Learned estimates of DFT results for materials that may not exist (not simulated directly):

Al3Sn (Imm2) by ML-r²SCAN -> imaginary dielectric function ε_2 (interband only) at 1.25 eV 57.3
V2Ag (I4/mmm) by ML-r²SCAN -> imaginary dielectric function ε_2 (interband only) at 1.25 eV 37.5
Sr5Cu3Sb9P (P1) by ML-r2SCAN+rVV10 -> imaginary dielectric function ε_2 (interband only) at 1.25 eV 15.3
BaLa3Mg4 (Pmmm) by ML-r²SCAN -> imaginary dielectric function ε_2 (interband only) at 1.25 eV 26.5
Ir3Cu5 (Cmmm) by ML-r²SCAN -> imaginary dielectric function ε_2 (interband only) at 1.25 eV 49.1
Ru2HfAl (P4/mmm) by ML-r²SCAN -> imaginary dielectric function ε_2 (interband only) at 1.25 eV 6.4
SrGa4In6 (P-6m2) by ML-r²SCAN -> imaginary dielectric function ε_2 (interband only) at 1.25 eV 62
Ba2CaCuMg6 (Fm-3m) by ML-r²SCAN -> imaginary dielectric function ε_2 (interband only) at 1.25 eV 21.3
La2Mn3AgP4 (P-4m2) by ML-r²SCAN -> imaginary dielectric function ε_2 (interband only) at 1.25 eV 15.5
CaYPd5P2 (P4/mmm) by ML-r²SCAN -> imaginary dielectric function ε_2 (interband only) at 1.25 eV 38.6
Ti9Al13ZnPt6 (R-3m) by ML-r²SCAN -> imaginary dielectric function ε_2 (interband only) at 1.25 eV 32.5
MgFeAl3 (Pm-3m) by ML-r²SCAN -> imaginary dielectric function ε_2 (interband only) at 1.25 eV 22.0
NiZn5 (C2/m) by ML-r²SCAN -> imaginary dielectric function ε_2 (interband only) at 1.25 eV 20.2
Sn6S5 (C2/m) by ML-r²SCAN -> imaginary dielectric function ε_2 (interband only) at 1.25 eV 21.3
YNi5P3 (Cmcm) by ML-r²SCAN -> imaginary dielectric function ε_2 (interband only) at 1.25 eV 25.0
NdCoGaH (P4/nmm) by ML-r²SCAN -> imaginary dielectric function ε_2 (interband only) at 1.25 eV 24.7
Ag4Hf4Zr (P-62m) by ML-r²SCAN -> imaginary dielectric function ε_2 (interband only) at 1.25 eV 34.6
Ti3VCo6Si4 (R-3m) by ML-r²SCAN -> imaginary dielectric function ε_2 (interband only) at 1.25 eV 11.4
YMoGeB (P-6m2) by ML-r²SCAN -> imaginary dielectric function ε_2 (interband only) at 1.25 eV 25.3
BaLaPt2Sb2 (P-3m1) by ML-r2SCAN+rVV10 -> imaginary dielectric function ε_2 (interband only) at 1.25 eV 18.1
Sr3Pt2Ge7 (R-3m) by ML-r²SCAN -> imaginary dielectric function ε_2 (interband only) at 1.25 eV 30.9
LaAu2GaMg (P4/nmm) by ML-r²SCAN -> imaginary dielectric function ε_2 (interband only) at 1.25 eV 22.7
Mn3V48FeCo12 (Pc) by ML-r²SCAN -> imaginary dielectric function ε_2 (interband only) at 1.25 eV 53.2
Ba2Pt4AlAs3 (P-4m2) by ML-r²SCAN -> imaginary dielectric function ε_2 (interband only) at 1.25 eV 17.3